## orthorhombic La$_2$RuAg [Amm2]
ML-r2SCAN results
reflectivity (550 nm): 56.3 %

## orthorhombic BaMnAl$_3$ [Pnma]
ML-r2SCAN results
reflectivity (550 nm): 50.8 %

## SrY3Ag4 [P4/mmm]
ML-r2SCAN results
reflectivity (550 nm): 37.9 %

## orthorhombic Mg$_5$VRh$_6$ [Cmmm]
ML-r2SCAN results
reflectivity (550 nm): 59.8 %

## tetragonal PrCu2Ge2 [No. 139]
ML-r2SCAN results
reflectivity (550 nm): 47.8 %

## monoclinic Sc$_6$In$_5$Ga$_8$Ag$_6$Au [C2/m]
ML-r2SCAN results
reflectivity (550 nm): 59.0 %

## monoclinic ScHf$_2$TaC$_4$ [P2/m]
ML-r2SCAN results
reflectivity (550 nm): 43.4 %

## monoclinic Sn$_5$Se$_6$ [C2/m]
ML-r2SCAN results
reflectivity (550 nm): 53.8 %

## cubic Cu$_2$PdSbO$_6$ [Fm$\bar{3}$m]
ML-r2SCAN results
reflectivity (550 nm): 23.8 %

## tetragonal Zr$_4$SiCN$_2$ [P4/mmm]
ML-r2SCAN results
reflectivity (550 nm): 54.7 %

## hexagonal P$_3$AlAs [P$\bar{6}$m2]
ML-r2SCAN results
reflectivity (550 nm): 36.6 %

## tetragonal RhIrP [P4$_2$/mmc]
ML-r2SCAN results
reflectivity (550 nm): 46.1 %

## tetragonal La$_2$YPd$_4$Ge$_3$ [P$\bar{4}$m2]
ML-r2SCAN results
reflectivity (550 nm): 44.2 %

## monoclinic IrNi$_2$Te$_2$ [C2/m]
ML-r2SCAN results
reflectivity (550 nm): 52.8 %

## Au2PdSn2 [P4/mbm]
ML-r2SCAN results
reflectivity (550 nm): 71.6 %

## MgAg2Sn [P4/mmm]
ML-r2SCAN results
reflectivity (550 nm): 69.6 %